tetragonal ZnGa<sub>2</sub>S<sub>4</sub>(100)/hexagonal Ta<sub>2</sub>AlC(0001); ML-r²SCAN+rVV10 (remark: this method failed a lab check); ideal work of separation (W<sub>sep</sub>) 2.87 J m-2
orthorhombic Bi<sub>2</sub>MgS<sub>4</sub> (100) surface (space group #62); ML-r2SCAN; surface energy γ 0.29 J m-2
GaAs0.6875P0.3125/In0.9375Al0.0625As on Ge(110); ML-HSE06 with spin–orbit coupling (remark: this method failed a lab check); conduction band offset of In<sub>0.9375</sub>Al<sub>0.0625</sub>As with respect to GaAs<sub>0.6875</sub>P<sub>0.3125</sub> -0.57 eV
monoclinic Al<sub>40</sub>CdGa<sub>39</sub> (space group #6), neutral Al vacancy, in the aluminum-rich limit; ML-r2SCAN; defect formation enthalpy ΔH<sub>f</sub> -0.24 eV
tetragonal Cu<sub>4</sub>MoO<sub>5</sub> (100) surface (space group #129); ML-r2SCAN; electron work function 4.86 eV
rhombohedral BiCa<sub>2</sub>O<sub>6</sub>Sb (space group #148); ML-r2SCAN; hole eff. mass 1.13 mₑ
tetragonal O<sub>2</sub>Pd<sub>2</sub>Sr (space group #141), interstitial Pd diffusion, ion charge: 1, path: the easiest; ML-r²SCAN on a learned potential's paths; diffusion barrier 0.32 eV
monoclinic NbAs<sub>2</sub>(20-1) contact on orthorhombic Ca<sub>2</sub>Sn(100); ML-r²SCAN+rVV10 with HSE06 band edges (remark: this method failed a lab check); electron injection barrier 0.47 eV